formula  method  remark  formation energy relative to the pure elements [eV/atom]
amorphous Zn$_{39}$Te$_{41}$Se$_{20}$  ML-r2SCAN+rVV10  a learned potential made the glass  -0.38
amorphous As$_{19}$Si$_{14}$Se$_{67}$  ML-r2SCAN+rVV10  a learned potential made the glass  -0.18
amorphous Sb$_{28}$In$_7$Se$_{65}$  ML-r2SCAN+rVV10  a learned potential made the glass  -0.22
amorphous Bi67Zn20Pb13 oxide  ML-r2SCAN+rVV10  a learned potential made the glass  -1.29
amorphous Zr$_8$Se$_{66}$Si$_{26}$  ML-r2SCAN+rVV10  a learned potential made the glass  -0.48
amorphous 69.4La$_2$O$_3$–15.7Al$_2$O$_3$–14.8HfO$_2$ (mol%)  ML-r2SCAN+rVV10  a learned potential made the glass  -3.64
amorphous Co$_{44}$Ta$_{41}$Sc$_{15}$  ML-r²SCAN  a learned potential made the glass  0.02
amorphous Al$_{0.91}$Ti$_{0.09}$O$_{0.994}$N$_{0.368}$  ML-r2SCAN+rVV10  a learned potential made the glass  -2.68
amorphous 60SnO$_2$-40TeO$_2$ (mol%)  ML-r2SCAN+rVV10  a learned potential made the glass  -1.51
amorphous Si$_{0.68}$B$_{0.32}$O$_{0.566}$N$_{0.849}$  ML-r2SCAN+rVV10  a learned potential made the glass  -1.64
amorphous Ge$_{14}$Se$_{57}$Zn$_{29}$  ML-r2SCAN+rVV10  a learned potential made the glass  -0.43
amorphous 94.2SiO$_2$-5.8In$_2$O$_3$ (mol%)  ML-r2SCAN+rVV10  a learned potential made the glass  -2.82
amorphous Si$_{14}$Te$_{53}$S$_{33}$  ML-r2SCAN+rVV10  a learned potential made the glass  -0.17
amorphous Zr$_{80}$B$_{15}$Co$_5$  ML-r²SCAN  a learned potential made the glass  -0.06
amorphous P63Ag37 oxide  ML-r2SCAN+rVV10  a learned potential made the glass  -1.97
amorphous Fe$_{73}$P$_{16}$B$_5$Hf$_6$  ML-r²SCAN  a learned potential made the glass  -0.13
amorphous Cr$_{81}$Ta$_{19}$  ML-r²SCAN  a learned potential made the glass  0.41
amorphous In53Sn21Ge18Si8 oxide  ML-r2SCAN+rVV10  a learned potential made the glass  -1.87
amorphous Si$_{77}$H$_{11}$N$_{12}$ (2.151 g/cm3)  ML-r2SCAN+rVV10  a learned potential made the glass  0.03
amorphous 40.8B$_2$O$_3$–45.1SiO$_2$–14.1TiO$_2$ (mol%)  ML-r2SCAN+rVV10  a learned potential made the glass  -2.75
amorphous Fe$_{72}$B$_{20}$Zr$_5$Mo$_3$  ML-r²SCAN  a learned potential made the glass  0.02
amorphous Ge$_{12}$As$_{17}$Sb$_6$Te$_{65}$  ML-r2SCAN+rVV10  a learned potential made the glass  0.08
amorphous Zr74Al26 oxynitride with 14% N  ML-r2SCAN+rVV10  a learned potential made the glass  -3.25
amorphous Mo35Hf30Si21Al14 oxynitride with 37% N  ML-r2SCAN+rVV10  a learned potential made the glass  -2.34